# Learned estimates of DFT results for known or invented materials (not calculations)

compound, theory, remark, formation energy per atom [eV/atom]
amorphous Se15Te85, ML-r2SCAN+D3, a learned potential made the glass, 0.1
amorphous Si8Ga6Se86, ML-r2SCAN+D3, a learned potential made the glass, -0.1
amorphous Si80Y20 oxynitride with 23% N, ML-DFT-r2SCAN, a learned potential made the glass, -2.6
non-crystalline AsSbSe (atomic ratio As:Sb:Se = 27:27:46), ML-r2SCAN+D3, a learned potential made the glass, -0.1
amorphous Si69Y24Sc7 oxynitride with 17% N, ML-DFT-r2SCAN, a learned potential made the glass, -2.8
non-crystalline GeAsTeSe (atomic ratio Ge:As:Te:Se = 32:22:25:21), ML-r2SCAN+D3, a learned potential made the glass, 0.0
non-crystalline Si19.6Al11.8Ti2.1La2.1O64.3, ML-DFT-r2SCAN, a learned potential made the glass, -3.0
amorphous S92Ta8 oxynitride with 36% N, ML-DFT-r2SCAN, a learned potential made the glass, -1.5
amorphous Si68La26Ti6 oxide, ML-DFT-r2SCAN, a learned potential made the glass, -3.2
non-crystalline Si15.2Al11.9Sr11.1Ti2.9O47.2N11.8, ML-DFT-r2SCAN, a learned potential made the glass, -2.7
amorphous S51Y41Al8 oxynitride with 23% N, ML-DFT-r2SCAN, a learned potential made the glass, -2.6
non-crystalline Ta17.5Sc7.9Si6.3O68.3, ML-DFT-r2SCAN, a learned potential made the glass, -3.1
non-crystalline Si29Y4.2La1.7O61.1N3.9, ML-DFT-r2SCAN, a learned potential made the glass, -2.9
non-crystalline GaS (atomic ratio Ga:S = 15:85), ML-r2SCAN+D3, a learned potential made the glass, -0.1
non-crystalline Si19.5Sc11.2Mg6.7O62.5, ML-DFT-r2SCAN, a learned potential made the glass, -3.1
non-crystalline SiAsSbSe (atomic ratio Si:As:Sb:Se = 25:7:13:55), ML-r2SCAN+D3, a learned potential made the glass, -0.3
non-crystalline GeSbSe (atomic ratio Ge:Sb:Se = 15:10:75), ML-r2SCAN+D3, a learned potential made the glass, -0.1
non-crystalline AsSbSe (atomic ratio As:Sb:Se = 19:22:59), ML-r2SCAN+D3, a learned potential made the glass, -0.1
non-crystalline AsSe (atomic ratio As:Se = 17:83), ML-r2SCAN+D3, a learned potential made the glass, 0.0
non-crystalline GeSbSe (atomic ratio Ge:Sb:Se = 12:18:70), ML-r2SCAN+D3, a learned potential made the glass, -0.1
non-crystalline Si23.3Al11.5Sr2.2O56.7N6.3, ML-DFT-r2SCAN, a learned potential made the glass, -2.8
non-crystalline Si34.7La2.2O43.5N19.5, ML-DFT-r2SCAN, a learned potential made the glass, -2.3
amorphous S53Sc24Ti14La9 oxide, ML-DFT-r2SCAN, a learned potential made the glass, -2.7
amorphous S8Ge3Ga6Te83, ML-r2SCAN+D3, a learned potential made the glass, 0.0
amorphous Si73Ta14Y13 oxynitride with 18% N, ML-DFT-r2SCAN, a learned potential made the glass, -2.6
non-crystalline GaS (atomic ratio Ga:S = 18:82), ML-r2SCAN+D3, a learned potential made the glass, -0.2
non-crystalline AsSbTeSe (atomic ratio As:Sb:Te:Se = 20:12:56:12), ML-r2SCAN+D3, a learned potential made the glass, 0.1
non-crystalline GeSiTeSe (atomic ratio Ge:Si:Te:Se = 9:16:39:36), ML-r2SCAN+D3, a learned potential made the glass, -0.1
non-crystalline Si24Mg11.6Y1.9O62.5, ML-DFT-r2SCAN, a learned potential made the glass, -3.0
non-crystalline Ge29.3Al6.4O56.6N7.7, ML-DFT-r2SCAN, a learned potential made the glass, -2.1
non-crystalline Si20.8Y10Sr6.3O62.9, ML-DFT-r2SCAN, a learned potential made the glass, -3.3
non-crystalline Sr31.6Si12.3O56.1, ML-DFT-r2SCAN, a learned potential made the glass, -3.1